Surrogate-model predictions

{"compound": "In2O3", "space_group": "Ia-3", "system": "As_i with charge -1, bixbyite", "method": "ML-r2SCAN", "migration barrier [eV]": 1.38}
{"compound": "wurtzite AlN", "system": "complex of Al at an interstitial site and Al at an interstitial site at nearest-neighbour separation", "method": "estimated HSE06", "binding energy (positive if they attract) (Fermi level at the valence band's top) [eV]": -3.29}
{"compound": "polar orthorhombic HfO2", "system": "Mn in interstitial configuration with charge +2", "method": "surrogate HSE06", "migration barrier [eV]": 2.87}
{"compound": "CoSi2", "space_group": "Fm-3m", "system": "vacancy-mediated La_Si (V_Si partner), fluorite-type", "method": "ML-predicted r2SCAN", "rate-limiting migration barrier [eV]": 2.64}
{"compound": "fluorite CeO2", "system": "Ga on Ce's site next to interstitial Be", "method": "ML-predicted HSE06", "remark": "shallow levels aren't counted", "+2/+1 thermodynamic level below the CBM [eV]": 3.04}
{"compound": "hexagonal La2O3", "system": "Be_i interstitial beside zirconium at a lanthanum site", "method": "estimated HSE06", "remark": "shallow levels aren't counted", "transition level above valence band (+1/0) [eV]": 4.8}
{"compound": "diamond-cubic silicon", "space_group": "Fd-3m", "system": "vacancy-mediated vanadium diffusion on the silicon sublattice, doubly positive", "method": "estimated HSE", "migration barrier [eV]": 1.88}
{"compound": "α-Al2O3", "system": "K_Al-Sn_Al pair", "method": "ML-predicted HSE06", "binding energy (positive if they attract) (K_Al(-2) + Sn_Al(-1) → K_Al–Sn_Al(-3)) [eV]": -0.32}
{"compound": "β-Si3N4", "system": "complex of Cd at a site normally held by Si and O at an interstitial site at nearest-neighbour separation", "method": "estimated HSE06", "binding energy for E_F pinned at the conduction band's bottom [eV]": -1.27}
{"compound": "Ag", "space_group": "Fm-3m", "system": "O migration by the vacancy mechanism, fcc, on Ag's site, paired with a vacancy of Ag", "method": "ML-predicted r2SCAN", "kinetic barrier to long-range diffusion [eV]": 0.45}
{"compound": "Hf0.5Zr0.5O2 in hafnia's polar orthorhombic form, with Hf and Zr in alternate (001) planes", "system": "extra, interstitial O atom beside interstitial Fe", "method": "ML-HSE06", "equilibrium binding energy at the host's own trapped hole's level [eV]": -0.82}
{"compound": "tetragonal SrTiO3", "system": "C substituting for O next to the V_Sr defect", "method": "surrogate HSE06", "stabilization energy of the pair in C_O(+4) + v_Sr(-2) → C_O–v_Sr(+2) [eV]": 1.37}
{"compound": "HfSiO4", "space_group": "I41/amd", "system": "zirconium atom occupying a hafnium site beside lanthanum substituting for hafnium", "method": "ML-HSE06", "remark": "shallow levels aren't counted", "position of the 0/-1 level above the VBM [eV]": 0.52}
{"compound": "ZnTe", "space_group": "F-43m", "system": "complex of a Sb atom occupying a Zn site and a Cr_i interstitial", "method": "ML-HSE06", "remark": "shallow levels aren't counted", "transition level above valence band (0/-1) [eV]": 1.42}
{"compound": "wurtzite ZnO", "system": "Sn on Zn's site next to interstitial C", "method": "ML-HSE06", "binding energy (positive if they attract) (Sn_Zn(+1) + C_i(0) + e⁻ → Sn_Zn–C_i(0)) [eV]": 0.94}
{"compound": "alpha-quartz GeO2", "system": "nearest-neighbor pair of an extra, interstitial Cu atom and Al substituting for Ge", "method": "ML-predicted HSE06", "remark": "shallow levels aren't counted", "+2/+1 charge-state transition energy above the VBM [eV]": 0.21}